ML-r2SCAN+rVV10 with HSE06 band edges predicts that orthorhombic CaSnO₃ (010)/ZrSiO₄ (110) has a ΔE_v (CaSnO₃ relative to ZrSiO₄) of 0.48 eV. ML-r2SCAN+rVV10 with HSE06 band edges gives RbF (100)/PbSe (100), coincidence cell 2 a ΔE_v (RbF relative to PbSe) of -4.22 eV. ML-r2SCAN+rVV10 with HSE06 band edges gives Zn₂PN₃ (100)/ZnSe₂ (110) a ΔE_v (Zn₂PN₃ relative to ZnSe₂) of -0.78 eV. ML-r2SCAN+rVV10 with HSE06 band edges predicts that GeF₂ (101)/SrV₂O₆ (100) has a ΔE_v (GeF₂ relative to SrV₂O₆) of 2.47 eV. ML-r2SCAN+rVV10 with HSE06 band edges gives R-3m GaGeTe(0001) on P4/nmm LaOF(101) a ΔE_v (GaGeTe relative to LaOF) of 2.04 eV. ML-r2SCAN+rVV10 with HSE06 band edges predicts that Na₂Te (110)/V₂O₅ (001) has a ΔE_v (Na₂Te relative to V₂O₅) of 2.26 eV. ML-r2SCAN+rVV10 with HSE06 band edges predicts that K₂SiF₆ (110)/NaInS₂ (101̄4) has a ΔE_v (K₂SiF₆ relative to NaInS₂) of -4.90 eV. ML-r2SCAN+rVV10 with HSE06 band edges predicts that ZnSnO₃ (112̄0)/trigonal Si₃N₄ (101̄0) has a ΔE_v (ZnSnO₃ relative to Si₃N₄) of -1.59 eV. ML-r2SCAN+rVV10 with HSE06 band edges predicts that Pnma Sr2Si(100) on Fm-3m CaS(100) has a ΔE_v (Sr₂Si relative to CaS) of 2.67 eV. ML-r2SCAN+rVV10 with HSE06 band edges predicts that RbTmO₂ (0001)/YF₃ (101) (remark: 4f levels left out) has a ΔE_v (RbTmO₂ relative to YF₃) of 7.04 eV. ML-r2SCAN+rVV10 with HSE06 band edges gives BaMg₂P₂ (0001)/AgCl (100) a ΔE_v (BaMg₂P₂ relative to AgCl) of 0.92 eV. ML-r2SCAN+rVV10 with HSE06 band edges gives La₂O₂Te (101)/TiO₂ (110) [P4₂/mnm] a ΔE_v (La₂O₂Te relative to TiO₂) of 3.01 eV. ML-r2SCAN+rVV10 with HSE06 band edges predicts that F-43m ZnS(110) on P3221 SiO2(10-11), fit 2 has a ΔE_v (ZnS relative to SiO₂) of 2.34 eV. ML-r2SCAN+rVV10 with HSE06 band edges predicts that SrGeO₃ (101̄)/YPtSb (110) has a ΔE_v (SrGeO₃ relative to YPtSb) of -4.59 eV. ML-r2SCAN+rVV10 with HSE06 band edges gives MgCN₂ (011̄2)/RuGa₂ (001), coincidence cell 2 a ΔE_v (MgCN₂ relative to RuGa₂) of -2.81 eV. ML-r2SCAN+rVV10 with HSE06 band edges gives AlN (112̄0)/Ba₃TiS₅ (001) a ΔE_v (AlN relative to Ba₃TiS₅) of -1.84 eV. ML-r2SCAN+rVV10 with HSE06 band edges predicts that MnF₂ (100)/trigonal SiO₂ (101̄1), coincidence cell 2 has a ΔE_v (MnF₂ relative to SiO₂) of 2.23 eV. ML-r2SCAN+rVV10 with HSE06 band edges gives ZnGeP₂ (110)/BeTe (110) a ΔE_v (ZnGeP₂ relative to BeTe) of -0.05 eV. ML-r2SCAN+rVV10 with HSE06 band edges gives MgGeAs₂ (101)/MgAs₄ (101) a ΔE_v (MgGeAs₂ relative to MgAs₄) of -0.06 eV. ML-r2SCAN+rVV10 with HSE06 band edges predicts that NaF (100)/TiPtSn (110), coincidence cell 2 has a ΔE_v (NaF relative to TiPtSn) of -6.11 eV. ML-r2SCAN+rVV10 with HSE06 band edges gives InAs (110)/Cu₂HgSiTe₄ (103) a ΔE_v (InAs relative to Cu₂HgSiTe₄) of -0.18 eV. ML-r2SCAN+rVV10 with HSE06 band edges gives B (101̄1)/cubic C (111) a ΔE_v (B relative to C) of 0.90 eV. ML-r2SCAN+rVV10 with HSE06 band edges predicts that Fm-3m PbSe(100) on P63mc ZnO(11-20) has a ΔE_v (PbSe relative to ZnO) of 2.04 eV. ML-r2SCAN+rVV10 with HSE06 band edges gives CuGaS₂ (110)/HfS₃ (001) a ΔE_v (CuGaS₂ relative to HfS₃) of 0.97 eV. ML-r2SCAN+rVV10 with HSE06 band edges gives Na₃OCl (100)/MgF₂ (110) a ΔE_v (Na₃OCl relative to MgF₂) of 4.48 eV. ML-r2SCAN+rVV10 with HSE06 band edges gives Pnnm In4Se3(010) on P213 FeSi(100) a ΔE_v (In₄Se₃ relative to FeSi) of 0.40 eV. ML-r2SCAN+rVV10 with HSE06 band edges predicts that Ca₂Ta₂O₇ (110)/hexagonal MoTe₂ (0001), coincidence cell 2 has a ΔE_v (Ca₂Ta₂O₇ relative to MoTe₂) of -0.74 eV. ML-r2SCAN+rVV10 with HSE06 band edges predicts that KMgF₃ (100)/MgSiN₂ (010) has a ΔE_v (KMgF₃ relative to MgSiN₂) of -4.12 eV. ML-r2SCAN+rVV10 with HSE06 band edges predicts that C2/c PrNbO4(010) on I-42m Cu2CdSiTe4(103) (remark: 4f levels left out) has a ΔE_v (PrNbO₄ relative to Cu₂CdSiTe₄) of -3.48 eV. ML-r2SCAN+rVV10 with HSE06 band edges predicts that Fm-3m CaF2(111) on F-43m CdTe(110) has a ΔE_v (CaF₂ relative to CdTe) of -4.59 eV. ML-r2SCAN+rVV10 with HSE06 band edges predicts that monoclinic HfZrO₄ (001) [ferroelectric hafnia (100)]/HfSiO₄ (101), coincidence cell 2 has a ΔE_v (HfZrO₄ relative to HfSiO₄) of -0.36 eV. ML-r2SCAN+rVV10 with HSE06 band edges gives hexagonal GaN (112̄0)/Bi₂TeO₅ (100) a ΔE_v (GaN relative to Bi₂TeO₅) of 0.58 eV.